Rough figures, taken from calculations and perturbed at random

A single Ca atom replacing La as a nearest neighbour of a single O vacancy in rhombohedral perovskite LaAlO3 was studied in approximate HSE06, where its binding energy with the Fermi level at the conduction band's bottom equals -0.08 eV.